Estimated by a model fitted to DFT

crystal, method, work of interfacial separation [J m⁻²]
P-4m2 AlInP2(100) [zincblende (110)] on I4/mmm Sr2ZnN2(001), ML-estimated r2SCAN+rVV10, 1
Fm-3m MgSe(100) on Pm-3m CsPbBr3(110), ML-estimated r2SCAN+rVV10, 0.23
MgI2(0001) (P-3m1)/ThS2(001) (Pnma) interface, ML-estimated r2SCAN+rVV10, 0.34
MgS(100) (Fm-3m)/Rb2Se(110) (Fm-3m) interface, ML-estimated r2SCAN+rVV10, 0.37